Estimated by a model fitted to DFT

compound, theory, remark, ideal work of separation [J/m^2]
Sr(111) on an orthorhombic perovskite-type LaInO3(010) substrate, ML-r2SCAN+rVV10, this method failed a lab check: a work of adhesion's change between two substrates, 3.1
NdTe(100) (Fm-3m) covered by TaRu(101) (P4/mmm), ML-r2SCAN+rVV10, -, 2.2
La(111) on a scheelite-type LiYF4(112) substrate, ML-r2SCAN+rVV10, this method failed a lab check: a work of adhesion's change between two substrates, 0.7
Pa-3 RuTe2(111) on P-421m BaTe3(100), ML-r2SCAN+rVV10, -, 1
Fm-3m Pb(100) on P6/mmm TiB2(10-12), ML-r2SCAN+rVV10, -, 2
Pna21 CdP2(110) on I41/a SrMoO4(001), ML-r2SCAN+rVV10, -, 0.6
RbGeI3(100) (Pm-3m) covered by ErSb(100) (Fm-3m), ML-r2SCAN+rVV10, this method failed a lab check: work of separation, 0.5
BiGaO3(001) (Pcca) covered by LiPd(10-11) (P-6m2), ML-r2SCAN+rVV10, this method failed a lab check: work of separation, 1.4
F-43m CdSe(110) on Fd-3m Ca2Ta2O7(110), ML-r2SCAN+rVV10, -, 0.4
ScAlO3(100) (Pnma) covered by ZnAl2S4(110) (Fd-3m), ML-r2SCAN+rVV10, -, 1
PtS(001) (P42/mmc) covered by CaMg2N2(10-11) (P-3m1), ML-r2SCAN+rVV10, -, 0.6
LiAlGe(110) (F-43m) covered by YB2(10-11) (P6/mmm), ML-r2SCAN+rVV10, this method failed a lab check: work of separation, 1.8
Rh(001) on a Si-terminated A15-type V3Si(111) substrate, ML-r2SCAN+rVV10, "this method has passed no lab check, and failed one on pairs that react", 5.7
C(111) (Fd-3m) covered by Na(100) (Im-3m), ML-r2SCAN+rVV10, this method failed a lab check: work of separation, 1.4
NiSi2(111) (Fm-3m) covered by CoGa(110) (Pm-3m), ML-r2SCAN+rVV10, -, 2.6
AlGaN2(110) (Pmc21) [wurtzite (10-10)] covered by MoTe2(001) (P21/m), ML-r2SCAN+rVV10, this method failed a lab check: work of separation, 0.5